Learned estimates of DFT results for real and hypothetical materials (not calculations):

1. P6222 NbSi2(10-10) on Pna21 MgSiN2(100): ML-r²SCAN+rVV10 with HSE06 band edges (remark: this method failed a lab check) electron barrier 2.73 eV
2. Pnnm Pd2B(101) on Fm-3m SrO(100): ML-r²SCAN+rVV10 with HSE06 band edges (remark: this method failed a lab check) electron barrier 2.69 eV